# A fitted model's guesses for real and hypothetical materials

[ML-DFT (r2SCAN)] In3FSe (P21/m): plasma frequency = 1.9 eV
[ML-DFT (r2SCAN)] Ba2Li3ScSnPd3 (Pmm2): plasma frequency = 2.7 eV
[ML-DFT (r2SCAN)] Hf4RuPd3 (P4/mmm): plasma frequency = 5.0 eV
[ML-DFT (r2SCAN)] ScHf2N (P3m1): plasma frequency = 2.9 eV